Provenance: each value below was estimated by a machine-learned model emulating the named method, and none was calculated or measured. Some random noise has been added.

The entry for a F–Cr defect pair (F$_\text{i}$–Cr$_\text{i}$) in zincblende Si$_{0.5}$Ge$_{0.5}$ (chemically ordered alloy) records the ML-hybrid DFT (HSE06) pairing energy (neutral defects, isolated defects minus complex) as 1.19 eV.
Based on ML-hybrid DFT (HSE06), the overall binding energy for a dopant-vacancy complex of composition C3V in diamond cubic elemental silicon (Fd-3m) (remark: all defects neutral) is estimated at 1.5 eV.
The ML-hybrid DFT (HSE06) binding energy (isolated defects minus complex) for neutral pair from neutral constituents for the Cr-Cr pair (Crᵢ–Crᵢ) in Si is about 1.3 eV.
In the ML-hybrid DFT (HSE06) description of Mn on Si's site next to vanadium on Ge's site in zinc-blende SiGe (F-43m, an ordered alloy), the binding energy (positive if they attract) (between neutral defects) is about 3.1 eV.
The ML-hybrid DFT (HSE06) number for the E_b (neutral defects, isolated defects minus complex) of Fe on Si's site next to interstitial H in zinc-blende SiGe (F-43m, an ordered alloy) is about 2.15 eV.
Using ML-hybrid DFT (HSE06), we find that the E_bind (energy released on pairing) for neutral pair from neutral constituents for a complex of an Ag substitutional and a Pd substitutional in diamond-cubic Ge is 0.2 eV.
The Eb (positive if bound) for neutral defects obtained with ML-hybrid DFT (HSE06) for Cl on a lattice site complexed with an interstitial O atom (Cl_Si–O_i) in diamond cubic elemental silicon is about 1.82 eV.
For a single F interstitial added to a cluster of two As substituted next to a vacancy in diamond cubic Si, the neutral-interstitial binding energy at the ML-hybrid DFT (HSE06) level of theory is 2.7 eV.
